Q: What does ML-r²SCAN+rVV10 with HSE06 band edges give for Mo(110)/Sr2TiO4(001)?
A: The electron barrier is -0.08 eV.